Surrogate-model predictions

Crystal, Theory, Work of interfacial separation [J m⁻²]
film of rhombohedral PtTe(0001) on cubic Na(111), ML-estimated r²SCAN+rVV10, 0.9